According to ML-r²SCAN, Sc3Co2Ge3 (I4/mcm) has an estimated band gap of 0.00 eV. According to ML-HSE06, NaBa3Er3Si6O20 (Ama2) (remark: 4f levels left out) has an estimated band gap of 6.41 eV. According to ML-r²SCAN, ScCr6Ge6 (Amm2) has a formation energy of -0.15 eV per atom. According to ML-r²SCAN, neutral v_Yb in Yb4Lu4Tl3 (P63/m) (Yb-rich) has a formation energy of 1.56 eV. At the ML-HSE06 level, N_O in Mg2V2O7 (P21/c) (remark: further charges may be stable) shows a transition level above valence band (0/-1) of 2.49 eV. At the ML-r2SCAN+U+rVV10 level, Fe4Cu5As6Au5 (Pmn21) shows a bulk modulus of 112 GPa. According to ML-r²SCAN, Ni63Si9B28 glass (at.%) (remark: a learned potential made the glass; the modulus is about 15% above a fully relaxed glass's) has a Young's modulus of 156 GPa. At the ML-r²SCAN level, Hf26Ta3Nb3N32 (R32) shows a formation energy of -1.77 eV per atom.